Machine-learning estimates, not calculations

ML-estimated HSE06 hybrid DFT gives the Li_Ga–O_i center in beta-gallium(III) oxide in C2/m a binding energy of the complex (positive means attraction) for Li_Ga^{-2} + O_i^{-2} → (Li_Ga–O_i)^{-4} of -1.02 eV.
ML-estimated HSE06 hybrid DFT gives the W_Hf–K_i center in o-hafnia in Pca21 (remark: shallow levels aren't counted) a transition level ε(0/-2) measured from the VBM of 4.82 eV.
ML-estimated HSE06 hybrid DFT gives the Ga_Si–N_i center in 4H-silicon carbide in P63mc (remark: shallow levels aren't counted) a transition level ε(+1/0) measured from the VBM of 0.53 eV.
estimated HSE06 hybrid DFT gives Mo on Al's site next to interstitial N in wurtzite AlN in P63mc a binding energy of the complex (positive means attraction) for Mo_Al^{+1} + N_i^{+1} → (Mo_Al–N_i)^{+2} of 1.1 eV.
ML-HSE06 hybrid DFT gives the Ge_Ti–Li_i center in anatase titanium dioxide in I41/amd a binding energy of the complex (positive means attraction) for Ge_Ti^{0} + Li_i^{+1} → (Ge_Ti–Li_i)^{+1} of 0.11 eV.
ML-estimated HSE06 hybrid DFT gives carbon in an interstitial position paired with vanadium in an interstitial position in diamond cubic silicon a binding energy of the complex (positive means attraction) for C_i^{0} + vanadium_i^{+1} → (C_i–vanadium_i)^{+1} of 2.08 eV.
ML-r2SCAN meta-GGA gives Pd migration by the vacancy mechanism in TiN in Fm-3m (rock-salt, on N's site, paired with a vacancy of N) a migration barrier of 3.29 eV.
ML-estimated HSE06 hybrid DFT gives the Ga_As–C_i center in zincblende gallium arsenide in F-43m (remark: shallow levels aren't counted) a transition level ε(+2/+1) measured from the VBM of 0.07 eV.